{"compound": "monoclinic Pd7Se2(001) on top of tetragonal HfSiS(001)", "method": "ML-r²SCAN+rVV10", "remark": "this method failed a lab check", "work of interfacial separation [J m⁻²]": 1.37}